1. In0.125Ga0.875As–In0.5Ga0.5As0.25P0.75 heterointerface on ZnSe(001): ML-HSE06 + spin-orbit coupling (remark: this method failed a lab check) conduction band offset (second layer relative to the first layer) 0.2 eV
2. In0.25Ga0.75As0.125Sb0.875–AlAs0.625Sb0.375 heterointerface on In0.81Al0.19As(001): ML-HSE06 + spin-orbit coupling (remark: this method failed a lab check) conduction band offset (second layer relative to the first layer) 0.2 eV